Learned estimates of DFT results (not calculations)

tetragonal NbIr5Ga4 in P4/mmm
functional: ML-r²SCAN
plasma frequency: 5.4 eV

hexagonal Ba4Sr8AgAu2 in P-6m2
functional: ML-r²SCAN
plasma frequency: 1.5 eV

CaCu2Ga in P63/mmc
functional: ML-r²SCAN
plasma frequency: 6.1 eV

cubic Ti5In3Hg3Mo18As3 in Pm-3
functional: ML-r²SCAN
plasma frequency: 2.6 eV

monoclinic PdSn4S3 in Pm
functional: ML-r²SCAN+rVV10
plasma frequency: 3.1 eV

cubic TiCoNiGa in F-43m
functional: ML-r²SCAN
plasma frequency: 2.5 eV

tetragonal Li8LaAl4 in I4/mmm
functional: ML-r²SCAN, from the Fermi surface
directionally averaged Drude plasma energy: 3.7 eV

tetragonal HfNbSn in I4/mmm
functional: ML-r²SCAN
plasma frequency: 3.8 eV

Ba3Li2MgIr3 in Cmcm
functional: ML-r²SCAN
plasma frequency: 2.4 eV

hexagonal Hf3Mg2Sc24Co2Sb in P63/mmc
functional: ML-r²SCAN
plasma frequency: 1.3 eV

orthorhombic La3Rh4Cu in Pmma
functional: ML-r²SCAN
plasma frequency: 2.8 eV

Y2W2C3 in C2/m
functional: ML-r²SCAN
plasma frequency: 3.0 eV